Ta5B6 on CdTe(001) by ML-r2SCAN meta-GGA => interfacial energy γ 1.75 J m-2
thorium oxyselenide (ThOSe) (space group P4/nmm) by ML-r2SCAN meta-GGA => estimated band-gap energy 1.19 eV
Na4TlNi2AgO8 (space group P21/m), Ag migration by the vacancy mechanism, charge: 2, path: the easiest by ML-HSE06 on a learned potential's paths => E_mig 1.49 eV
a-Se59Ge27As14 by ML-r2SCAN+D3 (remark: a learned potential made the glass) => estimated band gap excluding tail states 1.63 eV
Ta3Fe (space group Pm-3m), (111) surface by ML-r2SCAN meta-GGA => work function Φ 4.52 eV
KRh2In9 (space group P6/mmm) by ML-r2SCAN meta-GGA => E_f -0.32 eV atom⁻¹
Cd(C6H6PO2)Cl·H2O (space group C2/c), (100) surface by ML-r2SCAN+rVV10 => ionization potential (IP) 6.23 eV
Im-3m Fe(110) on P21/c ZrO2(111) by ML-r2SCAN+rVV10 (remark: this method failed a lab check) => interface separation energy 1.73 J m-2
ML SnS2 contacted by AuIn2(111) by ML-r2SCAN+rVV10 with HSE06 band edges (remark: this method failed a lab check) => barrier height ΦBn 0.18 eV
a-Si0.43H0.57 (mass density 2.156 g cm⁻³) by ML-r2SCAN+rVV10 (remark: a learned potential made the glass) => formation energy 0.20 eV atom⁻¹
FrPO2F2 (space group Pnma), neutral missing francium atom, in the francium-rich limit by ML-r2SCAN meta-GGA => formation enthalpy 6.60 eV
LaScO3/PbSn0.75Zr0.25O3 heterojunction grown on NdScO3(001) by an ML model of a dielectric-dependent hybrid + spin-orbit coupling (remark: this method failed a lab check) => conduction band offset (PbZr0.25Sn0.75O3 relative to LaScO3) -2.26 eV